Machine-learning estimates, not calculations

ML-estimated hybrid DFT (HSE06) predicts that Mo on Zr's site next to Si on Zr's site in monoclinic ZrO2 (P21/c) (remark: shallow levels aren't counted) has a double acceptor level (1-/2-) above Ev of 4.84 eV.